Neural-network predictions for known or invented materials:

Calculations on the YZn/Si(001) interface, with Bi segregation with ML-r²SCAN with HSE06 band edges (remark: this method failed a lab check) yield an electron barrier of 0.2 eV.